Surrogate-model predictions

Within ML-r2SCAN+rVV10, 6H SiC(0001)B on Fddd Ag2SeO4(001) is found to have a work of separation of 2.13 J/m².
YbPd(110) covered by ZrRh₃(111) was studied in ML-r2SCAN+rVV10, where its work of separation equals 3.14 J/m².
Within ML-r2SCAN+rVV10, the MoSi₂(110) (molybdenum disilicide structure)/Sb(0001) interface (remark: this method has passed no lab check, and failed one on pairs that react) is found to have a work of separation of 1.29 J/m².
Within ML-r2SCAN+rVV10, rhombohedral GeTe(11-20) covered by WN(0001) (remark: this method failed a lab check: work of separation) is found to have a work of separation of 2.45 J/m².
Within ML-r2SCAN+rVV10, Ag(111) on N-ended Ti3AlN(001) (antiperovskite structure) (remark: this method has passed no lab check, and failed one on pairs that react) is found to have a work of separation of 1.96 J/m².
Within ML-r2SCAN+rVV10, trigonal La₂O₃(01-11) covered by Rh(110) (remark: this method failed a lab check: work of separation) is found to have a work of separation of 1.55 J/m².
NaBr(100) covered by NiAl(110) was studied in ML-r2SCAN+rVV10 (remark: this method failed a lab check: work of separation), where its work of separation equals 0.34 J/m².
C2/m Ni3Sn4(100) on Pm-3m PdCu3(100) was studied in ML-r2SCAN+rVV10, where its work of separation equals 2.86 J/m².
the NiSi₂(111) (fluorite structure)/CoAl(110) interface was studied in ML-r2SCAN+rVV10 (remark: this method has passed no lab check, and failed one on pairs that react), where its work of separation equals 3.11 J/m².
Within ML-r2SCAN+rVV10, ZrS₃(001) covered by PdHg(101) (remark: this method failed a lab check: work of separation) is found to have a work of separation of 0.54 J/m².
Within ML-r2SCAN+rVV10, hexagonal BN(0001) covered by ZrSiS(001) (remark: this method failed a lab check: work of separation) is found to have a work of separation of 0.35 J/m².
P-4m2 InGaP2(112) [zincblende (110)] on I-42d CuGaS2(101) was studied in ML-r2SCAN+rVV10, where its work of separation equals 0.92 J/m².
Within ML-r2SCAN+rVV10, HfRu(110) covered by Nd(0001) is found to have a work of separation of 2.98 J/m².
Fm-3m Pd(100) on R-3m CuRhO2(10-14) was studied in ML-r2SCAN+rVV10 (remark: this method failed a lab check: work of separation), where its work of separation equals 2.18 J/m².
AlP(110) covered by Mo(100) was studied in ML-r2SCAN+rVV10 (remark: this method failed a lab check: work of separation), where its work of separation equals 3.39 J/m².
PbF₄(001) covered by CoSi(100) was studied in ML-r2SCAN+rVV10 (remark: this method failed a lab check: work of separation), where its work of separation equals 2.25 J/m².